Estimates, from a fitted model

For each compound: ML-estimated optical dielectric constant; ML-estimated incompressibility [GPa]; ML-estimated band-gap energy [eV]; ML-estimated highest Raman-active frequency [cm^-1]; ML-estimated melting point [K]
cubic perovskite cesium zinc trifluoride 2.35 67 7.77 364 1045
lanthanum manganese palladium oxide La$_{2}$MnPdO$_{6}$ 6.5 150 0.96 648 1876
AlNiYb$_{2}$Rb$_{3}$O$_{7}$ 3.29 80 3.25 731 1749
Ca$_{3}$GeO$_{5}$ 3.16 100 4.87 814 2111
BeN2 4.49 120 4.29 1617 1230
Ho3AlO6 3.56 160 6.13 746 2471
Al$_{0.12}$Ga$_{0.38}$In$_{0.5}$P$_{0.94}$As$_{0.06}$ 9.0 76 1.98 418 1323
BaFe$_{0.89}$F$_{3.5}$Cl$_{0.5}$ (#36) 2.32 54 3.52 520 1176
Ca0.03Sr0.97ClF 2.67 55 7.97 317 1263
Ba2Ni2Fe12O22 5.2 150 1.86 736 1683
RbSmSe4 7.0 34 1.66 243 1208
Cd$_{2}$CsI$_{2}$Br$_{3}$ 3.55 13 3.52 202 695
PrRbGeO$_{4}$ 3.32 76 5.17 785 1655